Surrogate-model predictions

hexagonal PbI2(0001) [4H polytype] on top of orthorhombic Sb2S3(100) by surrogate r2SCAN+rVV10 => work of separation 0.18 J/m²